These calculated values have been blurred a little, so none is exact.

Based on approximate r²SCAN+rVV10 with HSE06 band edges, the conduction-band edge of the film above that of the substrate for R-3m BaSiF6(10-10) on I-42d SiO2(110) is estimated at about 2.1 eV.
Within the approximate DFT-HSE06 approximation, the binding energy for neutral defects (isolated defects minus complex) for Li on Al's site next to Y on Al's site in wurtzite AlN (P63mc) takes the value about 0.23 eV.
The approximate r²SCAN+rVV10 with HSE06 band edges data give the φBn for the PtS₂ monolayer/Cu(100) interface (remark: this method failed a lab check: a barrier's change between two contacts, against spectra) as 1.31 eV.
If approximate DFT-HSE06 is used for Al₀.₂₅Ga₀.₇₅N on GaN(0001) with H incorporated interstitially at the interface (2.85×10¹⁴/cm²), the resulting interstitial site energy in the bulk-like region of GaN, referenced to the main interfacial site is about 0.05 eV.
The predicted conduction-band edge of the film above that of the substrate for Si(110) on top of Bi₂In₄S₉(100), using approximate r²SCAN+rVV10 with HSE06 band edges, is about 0.44 eV.
Approximate HSE06 + SOC conduction-band edge of the second layer above that of the first layer for the junction between Al₀.₀₆₂₅Ga₀.₉₃₇₅As₀.₈₁₂₅P₀.₁₈₇₅ and GaAs, (001) orientation, at the in-plane lattice constant of GaAs: about 0.15 eV.
The table lists the approximate DFT-r2SCAN Em in the (0 0 1) plane for carbon diffusing interstitially in ordered zinc blende In₀.₅Ga₀.₅As (charge state +2) as about 0.77 eV.
Method: approximate DFT-r2SCAN; property: dopant energy in bulk Si relative to bulk Si₀.₇₅Ge₀.₂₅; structure: interstitial Br at the Si/Si₀.₇₅Ge₀.₂₅(001) interface (1.66×10¹⁴/cm²) (remark: the alloy is an ordered stand-in); value: 0.1 eV.
We consider a fluorine–carbon defect pair (FO–CO) in monoclinic HfO₂ (P2₁/c, No. 14) (remark: C_O–F_O(+5) may not be converged), for which the approximate DFT-HSE06 transition level (5+/4+) below Ec is about 3.68 eV.
For a gallium–arsenic defect pair (GaGe–AsGe) in alpha-Ge, the minimum energy found with respect to the nearest pair for charge 0 and defect–defect distance 5.68 Å at the approximate DFT-r2SCAN level of theory is 0.55 eV.
Based on approximate DFT-HSE06, the acceptor level (0/-) below Ec for F on O's site next to a vacancy of Be in wurtzite BeO (P63mc) is estimated at about 8.01 eV.
The valence-band edge of the film above that of the substrate for ZnF₂(101) on top of Li₂O(111), according to approximate r²SCAN+rVV10 with HSE06 band edges, is -3.35 eV.
Next is interstitial Li at the Ge/Si₀.₂₅Ge₀.₇₅(001) interface (1.59×10¹⁴/cm²) (remark: the alloy is an ordered stand-in), where approximate DFT-r2SCAN puts the impurity energy at the interface relative to the Ge interior at -0.03 eV.
Here the E_seg (relative to bulk In₀.₅Ga₀.₅As) for an interfacial Cd impurity occupying the Al, Ga or In site in the In₀.₅Al₀.₅As-on-In₀.₅Ga₀.₅As(001) heterostructure (0.72×10¹⁴/cm²) is given by approximate DFT-r2SCAN as 0.0 eV.
For a hydrogen–gallium defect pair (Hᵢ–Ga_Si) in zinc blende Si₀.₅Ge₀.₅ (F4̄3m, No. 216, ordered alloy structure), the binding energy for Fermi level at the valence band maximum (isolated defects minus complex) expected from approximate DFT-HSE06 is about 0.69 eV.
